# Surrogate-model predictions for real and hypothetical materials (not first-principles results)

When Ca3Zn2Ga2 (Immm) is calculated with ML-r2SCAN, the ε_2^inter(0.75 eV) is 30.4.
We ran ML-r2SCAN on Pt5LiSe (P4/mmm) and found that its ε_2^inter(0.75 eV) is 48.7.
When Pd3Pt2Cu4 (C2/m) is calculated with ML-r2SCAN, the ε_2^inter(0.75 eV) is 65.
When Zr6GaAl (Pm-3) is calculated with ML-r2SCAN, the ε_2^inter(0.75 eV) is 69.
We ran ML-r2SCAN on Sc2MgTiS (P4/mmm) and found that its ε_2^inter(0.75 eV) is 32.0.
When TmZrAu (P-62m) is calculated with ML-r2SCAN, the ε_2^inter(0.75 eV) is 44.6.
When La6Mg3Zn4PdRu (Amm2) is calculated with ML-r2SCAN, the ε_2^inter(0.75 eV) is 57.
When ScMnPdIn (F-43m) is calculated with ML-r2SCAN, the ε_2^inter(0.75 eV) is 38.6.